Estimates from a network trained on simulations for known or invented materials.

When strontium azide in Fddd is calculated with ML-r²SCAN, the static k value is 6.36.

We ran ML-r²SCAN on HfZr₂Pd₄As₄ in Pm and found that its modulus of rigidity (G) is 56 GPa.